Machine-learning estimates for real and hypothetical materials (not simulated directly)

When tetragonal Sn(110) on top of orthorhombic AlInN$_{2}$(010) [wurtzite (10-10)] is calculated with ML-r2SCAN+rVV10 (remark: this method failed a lab check), the work of separation is 1.77 J/m².
When orthorhombic Mo$_{2}$C(010) on top of cubic BaNbO$_{3}$(100) is calculated with ML-r2SCAN+rVV10 (remark: this method failed a lab check), the work of separation is 3.22 J/m².
When cubic NiAl(110) on top of monoclinic Pt$_{6}$Si$_{5}$(001) is calculated with ML-r2SCAN+rVV10 (remark: this method failed a lab check), the work of separation is 3.15 J/m².
We ran ML-r2SCAN+rVV10 on trigonal BaMg$_{2}$Sb$_{2}$(0001) on top of tetragonal BaWO$_{4}$(001) (remark: this method failed a lab check) and found that its work of separation is 0.76 J/m².
We ran ML-r2SCAN+rVV10 on orthorhombic Sr$_{2}$Si(100) on top of orthorhombic GeSe(100) (remark: this method failed a lab check) and found that its work of separation is 1.11 J/m².
We ran ML-r2SCAN+rVV10 on tetragonal WSi$_{2}$(001) on top of GaSe(0001) [P6$_{3}$/mmc] (remark: this method failed a lab check) and found that its work of separation is 0.37 J/m².
We ran ML-r2SCAN+rVV10 on SiC(111)B [F$\bar{4}$3m] on top of monoclinic HgCdO$_{2}$(100) (remark: this method failed a lab check) and found that its work of separation is 2.81 J/m².
When monoclinic Al$_{2}$O$_{3}$(100) on top of tetragonal AgAlSe$_{2}$(101) is calculated with ML-r2SCAN+rVV10 (remark: this method failed a lab check), the work of separation is 0.46 J/m².
We ran ML-r2SCAN+rVV10 on anti-ThCr2Si2-type La$_{2}$BiO$_{2}$(103) on top of rhombohedral CuGaO$_{2}$(01$\bar{1}$2) (remark: this method failed a lab check) and found that its work of separation is 1.12 J/m².
When Fm-3m PtSn2(110) on Fd-3m Si(100) is calculated with ML-r2SCAN+rVV10 (remark: this method failed a lab check), the work of separation is 1.76 J/m².
We ran ML-r2SCAN+rVV10 on orthorhombic Y$_{4}$C$_{5}$(010) on top of InSe(0001) [P6$_{3}$/mmc] (remark: this method failed a lab check) and found that its work of separation is 1.43 J/m².
We ran ML-r2SCAN+rVV10 on zircon-type ZrSiO$_{4}$(110) on top of cubic ZnSe(100) (remark: this method failed a lab check) and found that its work of separation is 0.45 J/m².
We ran ML-r2SCAN+rVV10 on orthorhombic K$_{2}$S$_{3}$(100) on top of orthorhombic InPO$_{4}$(011) (remark: this method failed a lab check) and found that its work of separation is 0.95 J/m².
When cubic PdCu$_{3}$(110) on top of tetragonal SnO$_{2}$(100), fit 3 is calculated with ML-r2SCAN+rVV10 (remark: this method failed a lab check), the work of separation is 1.52 J/m².
We ran ML-r2SCAN+rVV10 on Pm-3m ScRh3(100) on P-3m1 Ge2Sb2Te5(0001), fit 2 (remark: this method failed a lab check) and found that its work of separation is 2.46 J/m².
We ran ML-r2SCAN+rVV10 on R-3c Ga2O3(01-12) on P63/mmc LiO(11-20) (remark: this method failed a lab check) and found that its work of separation is 1.62 J/m².
We ran ML-r2SCAN+rVV10 on rock-salt TbAs(100) on top of zinc-blende ZnTe(110) (remark: this method failed a lab check) and found that its work of separation is 0.48 J/m².
When fcc Pt(100) on top of hexagonal Hf(0001) is calculated with ML-r2SCAN+rVV10 (remark: this method failed a lab check), the work of separation is 6.46 J/m².
We ran ML-r2SCAN+rVV10 on orthorhombic BaSi$_{2}$O$_{5}$(100) on top of hexagonal BN(0001) (remark: this method failed a lab check) and found that its work of separation is 0.29 J/m².
We ran ML-r2SCAN+rVV10 on cubic Xe(100) on top of rhombohedral LaAlO$_{3}$(10$\bar{1}$4) (remark: this method failed a lab check) and found that its work of separation is 0.21 J/m².
We ran ML-r2SCAN+rVV10 on cubic GaN(100) on top of hexagonal Ru(0001) (remark: this method failed a lab check) and found that its work of separation is 4.33 J/m².
We ran ML-r2SCAN+rVV10 on cubic NaF(100) on top of tetragonal PrSF(001) (remark: this method failed a lab check) and found that its work of separation is 0.33 J/m².
We ran ML-r2SCAN+rVV10 on hexagonal MoN(10$\bar{1}$0) on top of C15 MgCu$_{2}$(111) (remark: this method failed a lab check) and found that its work of separation is 2.93 J/m².
We ran ML-r2SCAN+rVV10 on rhombohedral TlBiTe$_{2}$(0001) on top of monoclinic TaON(11$\bar{1}$) (remark: this method failed a lab check) and found that its work of separation is 0.31 J/m².
When C2/m Ta2Te3(20-1) on Fd-3m ZrMo2(110) is calculated with ML-r2SCAN+rVV10 (remark: this method failed a lab check), the work of separation is 1.89 J/m².
When A-type Nd$_{2}$O$_{3}$(0001) on top of cubic Nb$_{3}$Ge(100) is calculated with ML-r2SCAN+rVV10 (remark: this method failed a lab check), the work of separation is 2.00 J/m².
When P21/c Ag2SiS3(10-1) on F-43m ZnS(100) is calculated with ML-r2SCAN+rVV10 (remark: this method failed a lab check), the work of separation is 0.71 J/m².
We ran ML-r2SCAN+rVV10 on hexagonal C(0001) on top of cubic VN(100), fit 2 (remark: this method failed a lab check) and found that its work of separation is 0.51 J/m².
When Fm-3m Au(111) on Fm-3m CaS(100) is calculated with ML-r2SCAN+rVV10 (remark: this method failed a lab check), the work of separation is 0.85 J/m².
When orthorhombic ZrGe$_{2}$(010) on top of cubic ScSe(100) is calculated with ML-r2SCAN+rVV10 (remark: this method failed a lab check), the work of separation is 1.74 J/m².
We ran ML-r2SCAN+rVV10 on fcc Al(110) on top of monoclinic CaTiSiO$_{5}$(100) (remark: this method failed a lab check) and found that its work of separation is 0.95 J/m².
When pyrite-type PtAs$_{2}$(100) on top of cubic RbCl(100) is calculated with ML-r2SCAN+rVV10 (remark: this method failed a lab check), the work of separation is 0.26 J/m².